| Formula | Theory | Remark | Band offset VBM(first layer) − VBM(second layer) [eV] |
|---|---|---|---|
| interface of Ge with ZnSe$_{1-x}$Te$_x$ (x = 0.0625), (001) orientation, at the in-plane lattice constant of InP | ML-HSE06 with spin–orbit coupling | this method failed a lab check | 1.29 |
| In0.5Ga0.5As/In0.125Al0.5625Ga0.3125As0.125Sb0.875 on InP(001) | ML-HSE06 with spin–orbit coupling | this method failed a lab check | -0.57 |
| interface of In$_{0.1875}$Al$_{0.125}$Ga$_{0.6875}$As with In$_{0.375}$Al$_{0.625}$As$_{0.25}$P$_{0.75}$, (001) orientation, at the in-plane lattice constant of GaAs$_{0.3125}$P$_{0.6875}$ | ML-HSE06 with spin–orbit coupling | this method failed a lab check | 0.70 |
| interface of Si$_{1-x}$Ge$_x$ (x = 0.625) with Si$_{0.71875}$Ge$_{0.25}$Sn$_{0.03125}$, (001) orientation, at the in-plane lattice constant of Ge | ML-HSE06 with spin–orbit coupling | this method failed a lab check | 0.16 |
| interface of GaAs$_{1-x}$Sb$_x$ (x = 0.3125) with AlAs$_{1-x}$Sb$_x$ (x = 0.125), (001) orientation, at the in-plane lattice constant of AlAs$_{0.875}$Sb$_{0.125}$ | ML-HSE06 with spin–orbit coupling | this method failed a lab check | 0.75 |
| interface of ZnSe with Al$_x$Ga$_{1-x}$As (x = 0.6875), (110) orientation, at the in-plane lattice constant of GaAs | ML-HSE06 with spin–orbit coupling | this method failed a lab check | -0.67 |
| interface of Al$_x$Ga$_{1-x}$N (x = 0.8125) with In$_x$Ga$_{1-x}$N (x = 0.25), (0001) orientation, at the in-plane lattice constant of ZnO | ML-HSE06 with spin–orbit coupling | this method failed a lab check | -0.57 |
| interface of Al$_x$Ga$_{1-x}$P (x = 0.625) with In$_x$Al$_{1-x}$P (x = 0.3125), (001) orientation, at the in-plane lattice constant of GaAs$_{0.5625}$P$_{0.4375}$ | ML-HSE06 with spin–orbit coupling | this method failed a lab check | 0.07 |
| interface of InAs$_{1-x}$Sb$_x$ (x = 0.25) with GaSb, (001) orientation, at the in-plane lattice constant of InAs | ML-HSE06 with spin–orbit coupling | this method failed a lab check | -0.29 |
| interface of In$_{0.5625}$Al$_{0.1875}$Ga$_{0.25}$As with ZnSe$_{1-x}$Te$_x$ (x = 0.5), (001) orientation, at the in-plane lattice constant of Zn$_{0.25}$Cd$_{0.75}$Se | ML-HSE06 with spin–orbit coupling | this method failed a lab check | 0.27 |
| In0.3125Ga0.6875Sb/In0.1875Al0.8125Sb on In0.25Ga0.75Sb(001) | ML-HSE06 with spin–orbit coupling | this method failed a lab check | 0.38 |
| interface of AlAs$_{1-x}$Sb$_x$ (x = 0.625) with Hg$_x$Zn$_{1-x}$Te (x = 0.25), (001) orientation, at the in-plane lattice constant of AlAs$_{0.0625}$Sb$_{0.9375}$ | ML-HSE06 with spin–orbit coupling | this method failed a lab check | 0.03 |